Learned estimates of DFT results for materials that may not exist

- Si17C18 [P21/c]: ML-r²SCAN static εr 10.3
- TlNdCu2B2O6 [P1]: ML-HSE06 static εr 11.2
- NiMoO4 [P2/c, no. 13]: ML-HSE06 static εr 15.6
- ScInMo2O8 [P-3m1, no. 164]: ML-r²SCAN+U, with HSE06's ε∞ static εr 18.2
- Cu2Ti2O5 [P-1, no. 2]: ML-r²SCAN static εr 22.4
- Ba5Ce4Nd2In2O20 [P-3m1, no. 164]: ML-r²SCAN+U, with HSE06's ε∞ static εr 30.2
- DyMg4ScCr6S16 [R-3m, no. 166]: ML-r²SCAN and r²SCAN+rVV10 static εr 11.4
- Ca3Al3TaSi2O14 [P321]: ML-HSE06 static εr 16.3